Surrogate-model predictions

Task: estimate the estimated HSE06 result for an extra Fe atom between lattice sites immediately neighbouring Sr substituting for Si in 4H-SiC.
Answer: binding energy, neutral complex from neutral partners 2.75 eV

Q: What does ML-estimated HSE06 give for substitutional Si on the Al site directly beside a single In atom replacing Al in θ-Al2O3 (remark: shallow levels aren't counted)?
A: The transition level above valence band (+1/-1) is 5.96 eV.

Q: What does estimated HSE06 give for the F_O-Sc_Zr complex in HfZrO4 in Pc (an ordered alloy)?
A: The stabilization energy of the pair in F_O(-1) + Sc_Zr(-1) → F_O–Sc_Zr(-2) is 0.12 eV.

Task: estimate the ML-estimated r2SCAN result for the -1 state of vacancy-assisted P on O sites (with V_O) in hafnon, HfSiO4.
Answer: diffusion barrier 3.94 eV

Task: estimate the surrogate HSE06 result for Zn replacing an Al atom beside Ag on the Al site in wurtzite AlN in P63mc (remark: shallow levels aren't counted).
Answer: E(-1/-2) − E_VBM 1.69 eV

Task: estimate the ML-estimated HSE06 result for a single N interstitial with an extra Cu atom between lattice sites as its nearest neighbour in diamond cubic Si in Fd-3m.
Answer: reaction energy gain for Cu_i(+1) + N_i(+1) → Cu_i–N_i(+2) 0.27 eV

Q: What does estimated HSE06 give for a nearest-neighbor pair of sulfur in place of one oxygen atom and substitutional silver on the yttrium sublattice in bixbyite Y2O3 (remark: shallow levels aren't counted)?
A: The depth of the +2/0 level below the CBM is 3.74 eV.

Q: What does ML-HSE06 give for a complex of indium in place of one hafnium atom and a Hf_i interstitial in monoclinic HfO2?
A: The pair binding energy for a Fermi level at mid-gap is 1.51 eV.

Q: What does ML-predicted HSE06 give for Li on Zr's site next to Si on Zr's site in monoclinic ZrO2 (remark: shallow levels aren't counted)?
A: The location of ε(+1/0) above the valence band edge is 0.8 eV.

Task: estimate the estimated HSE06 result for N on O's site next to interstitial Fe in InGaZnO4 in P2/m (an ordered alloy).
Answer: complex binding energy with E_F at mid-gap 0.93 eV

Q: What does ML-estimated HSE06 give for the Zn_Ge-O_i complex in germanium?
A: The binding energy (positive if they attract) (Fermi level at the conduction band's bottom) is 0.03 eV.

Task: estimate the surrogate HSE06 result for a nearest-neighbor pair of interstitial O and C replacing a N atom in wurtzite GaN.
Answer: binding energy (positive if they attract) (C_N(0) + O_i(0) → C_N–O_i(0)) 1.3 eV

Q: What does estimated HSE06 give for the first-neighbour pair formed by Si at a site normally held by B and substitutional Zr on the B site in hexagonal BN?
A: The binding energy for all-neutral constituents is 1.61 eV.

Q: What does ML-predicted HSE06 give for Mg on C's site next to Te on C's site in C in Fd-3m (remark: shallow levels aren't counted)?
A: The transition level above valence band (-1/-2) is 5.23 eV.

Q: What does estimated HSE06 give for Mn substituting for Al paired with a single Se atom replacing O at nearest-neighbour distance in rhombohedral LaAlO3 in R-3c (remark: shallow levels aren't counted)?
A: The position of the +5/+4 level above the VBM is 0.43 eV.

Q: What does estimated HSE06 give for a complex of interstitial Mn and Cl occupying one O site at nearest-neighbour separation in β-Ga2O3 (remark: shallow levels aren't counted)?
A: The +2/+1 level relative to the VBM is 3.13 eV.

Task: estimate the ML-estimated HSE06 result for a nearest-neighbor pair of a Ni interstitial and an As atom occupying a Ga site in zinc-blende GaAs.
Answer: binding energy (positive if they attract) (As_Ga(+1) + Ni_i(0) → As_Ga–Ni_i(+1)) 0.26 eV

Q: What does ML-HSE06 give for Br on the O site next to C replacing an O atom in alpha-quartz SiO2?
A: The fixed-charge binding energy for Br_O(-1) + C_O(-2) → Br_O–C_O(-3) is -0.17 eV.

Q: What does surrogate HSE06 give for In on Ce's site next to Mg on Ce's site in ceria (CeO2) (remark: shallow levels aren't counted)?
A: The +1/0 charge-state transition energy above the VBM is 0.76 eV.